Compound; Functional; Remark; Predicted Eg (Tauc) [eV]
amorphous Al63Ti32W5 oxide; ML-r2SCAN with HSE06's shift; "a learned potential made the glass; this method failed a lab check"; 4.2